# Predictions of a model fitted to DFT for possibly hypothetical materials (not first-principles results)

With ML-r2SCAN+rVV10 with HSE06 band edges, we obtain for Cd vacancy in SrCdS2 in Pnma (in the growth that favours it most) (remark: further charges may be stable) a defect formation energy E^f for a mid-gap Fermi level of 0.8 eV.
With ML-r2SCAN with HSE06 band edges, we obtain for the Li_Ca defect in monoclinic calcium lanthanum gallium sulfide CaLaGa₃S₇ in No. 4 (under the most favorable growth conditions for the defect) (remark: further charges may be stable) a defect formation energy E^f for a mid-gap Fermi level of 0.2 eV.
With an ML model of the study of a defect (r2SCAN+rVV10, against HSE06's band edges), we obtain for the Hᵢ defect in orthorhombic aluminum gallium phosphide Al₇GaP₈ in No. 60 (remark: further charges may be stable) an energy of formation of the defect with the Fermi energy at the gap centre, in the growth limit that favours it of 1.8 eV.
Calculations on the As_Se defect in orthorhombic Cu₂SiSeS₂ in No. 44 (under the most favorable growth conditions for the defect) with ML-r2SCAN with HSE06 band edges (remark: further charges may be stable) yield a defect formation energy E^f for a mid-gap Fermi level of 0.7 eV.
With ML-r2SCAN+rVV10 with HSE06 band edges, we obtain for I on S's site in MgMnBe10Se4S8 in Pc (in the growth that favours it most) (remark: further charges may be stable) a defect formation energy E^f for a mid-gap Fermi level of 1.6 eV.
Calculations on the Ca_Ta defect in monoclinic calcium tantalum oxide Ca₄Ta₂O₉ in No. 14 (under the most favorable growth conditions for the defect) with ML-r2SCAN with HSE06 band edges (remark: further charges may be stable) yield a defect formation energy E^f for a mid-gap Fermi level of 1.9 eV.
With ML-r2SCAN with HSE06 band edges, we obtain for the Be_Sn defect in triclinic Be₂SnGeP₄ in No. 2 (under the most favorable growth conditions for the defect) (remark: further charges may be stable) a defect formation energy E^f for a mid-gap Fermi level of 0.8 eV.
With ML-r2SCAN with HSE06 band edges, we obtain for the Li_Zn defect in monoclinic ZnP₂S₆ in No. 15 (under the most favorable growth conditions for the defect) (remark: further charges may be stable) a defect formation energy E^f for a mid-gap Fermi level of -0.1 eV.